Estimated by a model fitted to DFT

At the surrogate HSE06 level, a single Na atom replacing Si paired with the Li interstitial at nearest-neighbour distance in zinc-blende SiGe (space group F-43m) (an ordered alloy) (remark: shallow levels aren't counted) shows a -1/-2 ionization level above the VBM of 0.59 eV.
At the ML-estimated HSE06 level, a nearest-neighbor pair of a F_i interstitial and Sn at a Hf site in hafnon, HfSiO4 (remark: shallow levels aren't counted) shows an energy of the +1/0 transition above the valence band top of 0.78 eV.
According to estimated HSE06, the As_C-Ru_C complex in diamond (remark: shallow levels aren't counted) has a ε(0/-1) above the valence band maximum of 3.81 eV.
At the estimated HSE06 level, interstitial C next to interstitial Mn in tetragonal SrTiO3 (space group I4/mcm) (remark: shallow levels aren't counted) shows a ε(-1/-2) above the valence band maximum of 3.34 eV.
At the surrogate HSE06 level, W on In's site next to interstitial Be in zinc-blende InP (remark: shallow levels aren't counted) shows a position of the +1/0 level above the VBM of 1.35 eV.
At the ML-estimated HSE06 level, a single Ti atom replacing Si next to a single Pd atom replacing Si in 4H-SiC (remark: shallow levels aren't counted) shows a transition level for 0/-1 relative to the VBM of 1.14 eV.
At the surrogate HSE06 level, Be replacing an In atom next to substitutional Ca on the Ga sublattice in InGaZnO4 (space group P2/m) (an ordered alloy) (remark: shallow levels aren't counted) shows a ε(-1/-2) − E_V of 1.41 eV.
At the surrogate HSE06 level, a Na atom at an interstitial site paired with an extra, interstitial Zr atom in monoclinic ZrO2 (remark: shallow levels aren't counted) shows a ε(+3/+2) referenced to the valence band edge of 4.14 eV.